Estimates from a network trained on simulations for real and hypothetical materials (not calculations).

ML-r2SCAN+rVV10 predicts that Co(0001) on top of TiB(210) (remark: this method failed a lab check) has an equilibrium contact angle of 41 deg.

ML-r2SCAN+rVV10 gives monoclinic C4H10I2N10Zn [C2/c] a density of states effective mass of holes of 8 m_0.

ML-r2SCAN+U+rVV10 shifted to the HSE06 gap predicts that monoclinic C3H4TlO5 [Pc] has a direct optical absorption coefficient α at λ = 589 nm of 0 per μm.

ML-r2SCAN, of the electrons alone, at long wavelengths predicts that monoclinic LaAgZnAs2 [Cc] has a linear birefringence of 0.19.